In place of calculations or measurements, all entries below give a machine-learned model's estimate of what the named method would yield. Some random noise has been added.

In this work, the stepwise interstitial binding energy for the Ga2V cluster in diamond-cubic Ge (Fd-3m) after capturing the Pt_i defect (remark: all defects neutral) at the ML-estimated HSE06 hybrid DFT level is about 3.90 eV.
With exchange and correlation described by ML-estimated HSE06 hybrid DFT, the complex binding energy (positive = bound) for neutral defects for the oxygen–tungsten complex (O$_{\mathrm{i}}$–W$_{\mathrm{Ge}}$) in Ge is 1.3 eV.
Modelling a vacancy whose nearest neighbours include three B in diamond-cubic Ge (Fd-3m) with interstitial Co attached with ML-estimated HSE06 hybrid DFT, one finds that the interstitial binding energy (relative to the existing neutral cluster and a distant neutral interstitial, positive if bound) is about 3.3 eV.
Evaluating the stepwise interstitial binding energy for an interstitial Ni atom added to a vacancy with four N on neighbouring lattice sites in diamond-cubic Ge (Fd-3m) (remark: all defects neutral) with ML-estimated HSE06 hybrid DFT gives 0.7 eV.
